Properties predicted by machine learning for possibly hypothetical materials:

formula, functional, remark, interfacial work of separation [J/m^2]
two-layer Zr2PTe2, ML-r²SCAN+rVV10, this method failed a lab check, 0.361
two-layer TaIrTe4, ML-r²SCAN+rVV10, this method failed a lab check, 0.353
two-layer LuAgP2Se6, ML-r²SCAN+rVV10, this method failed a lab check, 0.256
two-layer ZrTiTe4, ML-r²SCAN+rVV10, this method failed a lab check, 0.343
two-layer CrP2S7, ML-r²SCAN+rVV10, this method failed a lab check, 0.222
two-layer Ti2HS2, ML-r²SCAN+rVV10, this method failed a lab check, 0.407
bilayer La2I5, ML-r²SCAN+rVV10, this method failed a lab check, 0.222
bilayer ThS3, ML-r²SCAN+rVV10, this method failed a lab check, 0.279